Estimated by a model fitted to DFT

fcc platinum(100) on a tetragonal rubidium azide (001) substrate / ML-estimated r2SCAN+rVV10 (remark: this method failed a lab check: work of separation) / work of separation: 1.12 J/m²
C15 YNi2(100) on a cubic LiZn(111) substrate / ML-estimated r2SCAN+rVV10 / work of separation: 2.08 J/m²